Output of a DFT surrogate for materials that may not exist (not calculations).

Formula, Functional, Remark, Index of refraction (n) for 633 nm light
amorphous Si82C18 at 2.298 g/cm³, ML-r²SCAN with HSE06's shift, a learned potential made the glass; this method failed a lab check, 3.9
a-ZnO-TiO2 (molar ratio 77:23), ML-r²SCAN with HSE06's shift, a learned potential made the glass; this method failed a lab check, 2.10
a-AlO0.16N0.89, ML-r²SCAN with HSE06's shift, a learned potential made the glass; this method failed a lab check, 2.05
amorphous Hf54La26Zr20 oxynitride with 49% N, ML-r²SCAN with HSE06's shift, a learned potential made the glass; this method failed a lab check, 2.46
a-Ta2O5-BaO-Al2O3 (molar ratio 71.7:23:5.3), ML-r²SCAN with HSE06's shift, a learned potential made the glass; this method failed a lab check, 2.02
a-Al2O3-Lu2O3-ZrO2 (molar ratio 26.5:25:48.5), ML-r²SCAN with HSE06's shift, a learned potential made the glass; this method failed a lab check, 1.95
amorphous Ta42Nb24Ba21Ge13 oxide, ML-r²SCAN with HSE06's shift, a learned potential made the glass; this method failed a lab check, 1.98
a-SnO2-Ta2O5-Ga2O3 (molar ratio 68.4:17.8:13.8), ML-r²SCAN with HSE06's shift, a learned potential made the glass; this method failed a lab check, 2.04
a-Al2O3-SrO-Ga2O3-HfO2 (molar ratio 33.3:43:14.8:8.9), ML-r²SCAN with HSE06's shift, a learned potential made the glass; this method failed a lab check, 1.74
amorphous La79Zr13Al8 oxide, ML-r²SCAN with HSE06's shift, a learned potential made the glass; this method failed a lab check, 2.07
a-La2O3-SiO2-TiO2 (molar ratio 55:37.2:7.8), ML-r²SCAN with HSE06's shift, a learned potential made the glass; this method failed a lab check, 1.96
"a-GeO2-ZrO2 (26 mol% ZrO2, balance GeO2)", ML-r²SCAN with HSE06's shift, a learned potential made the glass; this method failed a lab check, 1.79
amorphous Hf70Zr16La14 oxide, ML-r²SCAN with HSE06's shift, a learned potential made the glass; this method failed a lab check, 2.10
amorphous Ga35Ge33W16Al16 oxide, ML-r²SCAN with HSE06's shift, a learned potential made the glass; this method failed a lab check, 1.77
a-Y0.6Sr0.4O0.91N0.26, ML-r²SCAN with HSE06's shift, a learned potential made the glass; this method failed a lab check, 2.10
a-La2O3-TeO2 (molar ratio 86.9:13.1), ML-r²SCAN with HSE06's shift, a learned potential made the glass; this method failed a lab check, 2.09